# Learned estimates of DFT results

With ML-r2SCAN+rVV10, we obtain for BaNiS2 (Cmcm) an arithmetic mean of the phonon frequencies of 186 cm-1.
Calculations on La3Zn (P21/m) with ML-r2SCAN yield a colour parameter L* of 86.4.
With ML-r2SCAN, we obtain for RuPdZnSi (F-43m) an imaginary part of the interband dielectric function at 0.75 eV of 27.6.
Calculations on Sc5NbC4 (C2/m) with ML-r2SCAN yield an imaginary part of the interband dielectric function at 1.25 eV of 20.8.